# Output of a DFT surrogate for real and hypothetical materials (not simulated directly)

Cr₃(P₂O₇)₂ (P2₁/c, no. 14) / ML-r2SCAN+U / K0 84 GPa
K₂NaGa₃F₁₂ (R3̄m, no. 166) / ML-HSE / predicted E_gap 7.9 eV
CaB₂O₄(001) [Pbcn]/Sb₂Se₃(100) [Pnma] junction / ML-r2SCAN+rVV10 with HSE06 band edges / Ev(CaB₂O₄) - Ev(Sb₂Se₃) -2.1 eV
S2Br2 (Aea2) / ML-r2SCAN+rVV10 / effective mass of electrons 1.9 m_0
GeO₂(100) [P4₂/mnm]/PbTi₃O₇(001) [P2₁/m] junction / ML-r2SCAN+rVV10 with HSE06 band edges / Ev(GeO₂) - Ev(PbTi₃O₇) -1.5 eV
CaGe₂ on top of GaP(001) / ML-r²SCAN / interfacial energy σ -0.1 J/m^2
tristrontium aluminate (R3c, no. 161) / ML-r2SCAN0 (remark: without LO-TO splitting) / highest phonon wavenumber at q = 0 (without LO–TO splitting) 905 cm^-1
NpRu2Si2 (I4/mmm) / ML-r²SCAN / K0 153 GPa
FeNi3 (Imm2), (110) surface / ML-r²SCAN / surface energy per unit area 2.4 J/m^2
amorphous Si₀.₁₅As₀.₃₇Se₀.₃₂S₀.₁₆ / ML-r2SCAN+D3 (remark: a learned potential made the glass) / formation energy E_f -0.2 eV atom⁻¹
La₂Sb on top of AlGaN₂(101̄0) / ML-r²SCAN / interfacial energy σ -0.1 J/m^2
CsPd (R3̄m, no. 166), (0001) surface plane / ML-r²SCAN / adsorption energy of NH₃ calculated with the r²SCAN functional -0.3 eV